1. Al<sub>2</sub>CuAgO<sub>4</sub> [P-6m2, hexagonal], cadmium-for-silver substitution (CdAg), in the growth that favours it most: ML-r2SCAN with HSE06 band edges (remark: further charges may be stable) energy of defect formation with the Fermi level at the gap centre 1.90 eV
2. TiBaO<sub>3</sub> [R3m, rhombohedral], hydrogen interstitial (H<sub>i</sub>): an ML model of the study of a defect (r2SCAN, against HSE06's band edges, with one trapped carrier's self-interaction removed) (remark: further charges may be stable) E<sub>f</sub>(defect) at E<sub>F</sub> = (E<sub>V</sub> + E<sub>C</sub>)/2 for the most favorable chemical potentials 0.60 eV
3. mullite-type Al<sub>4</sub>Bi<sub>2</sub>O<sub>9</sub>, palladium-for-aluminum substitution (PdAl): an ML model of the study of a defect (r2SCAN, against HSE06's band edges) (remark: further charges may be stable) E<sub>f</sub>(defect) at E<sub>F</sub> = (E<sub>V</sub> + E<sub>C</sub>)/2 for the most favorable chemical potentials 1.16 eV
4. VBiO<sub>4</sub> [I4<sub>1</sub>/amd, tetragonal], phosphorus-for-oxygen substitution (P<sub>O</sub>), in the growth that favours it most: ML-r2SCAN with HSE06 band edges (remark: further charges may be stable) energy of defect formation with the Fermi level at the gap centre 4.02 eV
5. NaBSi<sub>2</sub>O<sub>6</sub> [C2/c, monoclinic], vanadium-for-sodium substitution, in the growth that favours it most: ML-r2SCAN with HSE06 band edges (remark: further charges may be stable) energy of defect formation with the Fermi level at the gap centre 1.51 eV
6. Ga<sub>6</sub>Ba<sub>5</sub>O<sub>14</sub> [P2<sub>1</sub>/c, monoclinic], interstitial barium (Ba<sub>i</sub>), in the growth that favours it most: ML-r2SCAN with HSE06 band edges (remark: further charges may be stable) energy of defect formation with the Fermi level at the gap centre 1.24 eV
7. Ba<sub>8</sub>Al<sub>10</sub>O<sub>41</sub>B<sub>12</sub> [P-1, triclinic], phosphorus-for-oxygen substitution (PO), in the growth that favours it most: ML-r2SCAN with HSE06 band edges (remark: further charges may be stable) energy of defect formation with the Fermi level at the gap centre 3.52 eV
8. RhCsH<sub>4</sub> [C2/c, monoclinic], lanthanum-for-cesium substitution (LaCs), in the growth that favours it most: ML-r2SCAN with HSE06 band edges (remark: further charges may be stable) energy of defect formation with the Fermi level at the gap centre 1.70 eV
9. PaAlBa<sub>2</sub>O<sub>6</sub> [Fm-3m, cubic], palladium-for-oxygen substitution (PdO): an ML model of the study of a defect (r2SCAN, against HSE06's band edges) (remark: further charges may be stable) E<sub>f</sub>(defect) at E<sub>F</sub> = (E<sub>V</sub> + E<sub>C</sub>)/2 for the most favorable chemical potentials 4.14 eV
10. BaZn2(PO4)2 [P21/c], Ba on Zn's site, in the growth that favours it most: ML-r2SCAN with HSE06 band edges (remark: further charges may be stable) energy of defect formation with the Fermi level at the gap centre 1.77 eV
11. PtZnBa<sub>3</sub>O<sub>6</sub> [R-3c, rhombohedral], indium-for-oxygen substitution (InO), in the growth that favours it most: ML-r2SCAN with HSE06 band edges (remark: further charges may be stable) energy of defect formation with the Fermi level at the gap centre 5.28 eV
12. TiGe<sub>7</sub>O<sub>16</sub> [Immm, orthorhombic], interstitial germanium (Ge<sub>i</sub>), in the growth that favours it most: ML-r2SCAN with HSE06 band edges (remark: further charges may be stable) energy of defect formation with the Fermi level at the gap centre 1.45 eV
13. AgCuCdSiTe4 [I-4], interstitial Br: an ML model of the study of a defect (r2SCAN, against HSE06's band edges) (remark: further charges may be stable) E<sub>f</sub>(defect) at E<sub>F</sub> = (E<sub>V</sub> + E<sub>C</sub>)/2 for the most favorable chemical potentials 2.36 eV
14. Ca3MoN4 [Pnma], interstitial Ca, in the growth that favours it most: ML-r2SCAN with HSE06 band edges (remark: further charges may be stable) energy of defect formation with the Fermi level at the gap centre 1.38 eV
15. CaSr<sub>2</sub>S<sub>3</sub>O<sub>12</sub> [P2<sub>1</sub>/c, monoclinic], interstitial strontium (Sr<sub>i</sub>), in the growth that favours it most: ML-r2SCAN with HSE06 band edges (remark: further charges may be stable) energy of defect formation with the Fermi level at the gap centre 4.21 eV
16. Sb2(SO4)3 [P21/c], Sn on Sb's site, in the growth that favours it most: ML-r2SCAN with HSE06 band edges (remark: further charges may be stable) energy of defect formation with the Fermi level at the gap centre 0.29 eV